Learned estimates of DFT results for materials that may not exist.

double-layer TaNiTe2 / ML-r²SCAN+rVV10 (remark: this method failed a lab check) / work of separation: 0.372 J m⁻²
double-layer Pd2TlSe3 / ML-r²SCAN+rVV10 (remark: this method failed a lab check) / work of separation: 0.526 J m⁻²